Surrogate-model predictions

crystal	space group	case	theory	remark	result
m-HfO2	-	Hf-site Ca complexed with O-site Te	surrogate hybrid DFT (HSE06)	shallow levels aren't counted	transition level ε(2-/0) measured from the VBM 2.65 eV
Si	-	Al on a lattice site complexed with Au on a lattice site	ML-hybrid DFT (HSE06)	-	binding energy Eb (Al_{Si}′ + Au_{Si}^{×} -> (Al_{Si}-Au_{Si})′, positive if bound) 0.71 eV
orthorhombic Si2N2O	Cmc2_1, no. 36	Si-site Fe complexed with O-site P	surrogate hybrid DFT (HSE06)	-	binding energy Eb (EF = Ev + Eg/2, positive if bound) 0.04 eV
bixbyite In2O3	-	O-site C complexed with a native O interstitial	surrogate hybrid DFT (HSE06)	shallow levels aren't counted	transition level ε(4+/5+) measured from the VBM 0.57 eV
α-Al2O3	R-3c, no. 167	Al-site B complexed with Al-site Si	ML-estimated hybrid DFT (HSE06)	-	binding energy Eb (neutral defects, positive if bound) 1.11 eV
wurtzite GaN	P63mc	interstitial Na next to interstitial O	surrogate hybrid DFT (HSE06)	shallow levels aren't counted	transition level ε(-/+) measured down from the CBM 1.03 eV
AlN	-	Al-site Ti complexed with the Ni interstitial	surrogate hybrid DFT (HSE06)	shallow levels aren't counted	transition level ε(-/0) measured from the VBM 4.83 eV
β-Si3N4	P6_3/m, no. 176	N vacancy complexed with the Na interstitial	ML-estimated hybrid DFT (HSE06)	-	binding energy Eb (V_{N}^{•} + Na_{i}^{•} -> (V_{N}-Na_{i})^{••}, positive if bound) -0.13 eV
α-quartz SiO2	P3_221, no. 154	Si-site Al complexed with Si-site Be	ML-estimated hybrid DFT (HSE06)	-	binding energy Eb (Al_{Si}′ + Be_{Si}′ -> (Al_{Si}-Be_{Si})′′, positive if bound) -0.33 eV
wurtzite BeO	P63mc	Mg on Be's site next to Re on Be's site	estimated hybrid DFT (HSE06)	-	binding energy Eb (Mg_{Be}^{×} + Re_{Be}^{••} -> (Mg_{Be}-Re_{Be})^{••}, positive if bound) 0.07 eV
cubic Y2O3	Ia-3, no. 206	O-site As complexed with Y-site Sb	ML-predicted hybrid DFT (HSE06)	shallow levels aren't counted	transition level ε(+/2+) measured from the VBM 1.94 eV
GaP	-	Ga-site Cd complexed with Ga-site Ta	ML-hybrid DFT (HSE06)	-	binding energy Eb (Cd_{Ga}′ + Ta_{Ga}^{••} -> (Cd_{Ga}-Ta_{Ga})^{•}, positive if bound) 0.72 eV
GaSb	-	Ga vacancy complexed with the F interstitial	estimated hybrid DFT (HSE06)	-	binding energy Eb (neutral defects, positive if bound) 1.21 eV
ZrO2	P42/nmc	Ru migration by the interstitial mechanism, tetragonal, charge 0	estimated DFT (r2SCAN)	-	migration barrier 1.8 eV
4H-SiC	-	Si-site Bi complexed with a native C interstitial	ML-predicted hybrid DFT (HSE06)	-	binding energy Eb (Bi_{Si}^{•} + C_{i}^{••} -> (Bi_{Si}-C_{i})^{•••}, positive if bound) -1.19 eV
h-BN	-	B-site Nb complexed with N-site P	ML-estimated hybrid DFT (HSE06)	shallow levels aren't counted	transition level ε(+/2+) measured from the VBM 1.81 eV